{"formula": "YNbC2", "sg": "R-3m", "case": "(10-11) surface", "xc": "ML-r²SCAN", "work function [eV]": 2.46}
{"formula": "La4GeTe4", "sg": "No. 64", "xc": "ML-r²SCAN", "bulk modulus K [GPa]": 46.7}
{"formula": "Ni4Ir4Br15Cl5", "sg": "C2/m", "xc": "ML-r2SCAN+rVV10", "CBM effective mass [m_0]": 8.4}
{"formula": "crystalline V3Nb on top of amorphous HfO2", "xc": "ML-r²SCAN", "remark": "a learned potential made the glass", "rigid work of separation [J m⁻²]": 3.63}
{"formula": "Ni5SiO4(BO3)2", "sg": "No. 62", "case": "(001) face", "xc": "ML-r2SCAN+U", "specific surface energy [J m⁻²]": 1.34}
{"formula": "bilayer MnGeTe3", "xc": "ML-r2SCAN+rVV10", "remark": "this method failed a lab check", "W_sep [J m⁻²]": 0.325}
{"formula": "ZnCdTe2", "sg": "No. 160", "case": "(11-20) face", "xc": "ML-r²SCAN", "ionization energy [eV]": 5.49}
{"formula": "cubic NaBr(100) covered by B2 HoMg(110)", "xc": "ML-r2SCAN+rVV10", "remark": "this method failed a lab check", "ideal work of separation [J m⁻²]": 0.38}
{"formula": "Y2Cr4O15", "sg": "No. 14", "case": "O self-interstitial (O_i), optimal growth conditions for forming the defect", "xc": "ML-r2SCAN with HSE06 band edges", "remark": "further charges may be stable", "defect formation energy with EF halfway between the VBM and CBM [eV]": 2.12}
{"formula": "CaS2CoBi", "sg": "No. 123", "xc": "ML-r2SCAN+rVV10", "modulus of rigidity (G) [GPa]": 28.8}
{"formula": "silver yttrium molybdate", "sg": "No. 126", "case": "(112) face", "xc": "ML-r²SCAN", "specific surface energy [J m⁻²]": 0.50}
{"formula": "CaTi4Sn3O12", "sg": "No. 11", "xc": "ML-r²SCAN", "CBM effective mass [m_0]": 2.10}